Learned estimates of DFT results for materials that may not exist (not calculations):

ML-r²SCAN run on cubic HfAuGa [F-43m] finished: cohesive energy with spin-orbit coupling = 4.74 eV/atom
ML-r2SCAN with HSE06 band edges run on orthorhombic YSi3N5 [P212121], C incorporated on the N sublattice (C_{N}), in the growth that favours it most (remark: further charges may be stable) finished: formation energy with Fermi level at valence band top (charge -1) = 4.18 eV
ML-r2SCAN+rVV10 run on monoclinic NpH3SrVO5 [P2/m] finished: distance to the next conduction band of its spin = 0.03 eV
ML-r²SCAN run on YMoB2 [Amm2] finished: reflectance (450 nm) = 45.3 %
ML-r²SCAN run on trigonal TlGaTeO6 [P-31c] finished: hole mass (in the ab plane) = 7.1 m_e
ML-r²SCAN run on hexagonal Mg2SiB6 [P6/mmm] finished: elastic constant (C13) = 20 GPa
ML-r2SCAN+U run on Mn(NO3)2 [P21/c], at 300 K finished: lattice thermal diffusivity = 0.94 mm²/s
ML-r²SCAN run on trigonal ZrTlPt2 [P-3m1] finished: reflectance (650 nm) = 48.7 %
ML-r²SCAN run on grossite monocalcium dialuminate, (1 1 0)-oriented surface finished: tensile surface stress averaged over directions = -0.17 N/m
ML-r²SCAN run on β-Zr2N2S finished: longitudinal sound speed = 7.12 km/s
ML-r²SCAN run on hexagonal TlMg6Pt4 [P-6m2] finished: elastic constant (C44) = 30.1 GPa
ML-r2SCAN+rVV10 run on triclinic S6H6I2N2O [P-1] finished: distance to the next conduction band = 0.06 eV
ML-r²SCAN run on tetragonal LaTi15MnAl9Ga3 [P4/nmm] finished: Debye temperature = 480 K
ML-r²SCAN run on tetragonal Y4Zn3Ga2N2O [P4/mmm] finished: elastic constant (C12) = 58 GPa
ML-r2SCAN+rVV10 run on orthorhombic SrTiSn2TeO4 [Pnma] finished: distance to the next conduction band = 0.01 eV
ML-r²SCAN run on tetragonal LaMoNbSi2 [I-4m2] finished: lowest plasma frequency = 2.60 eV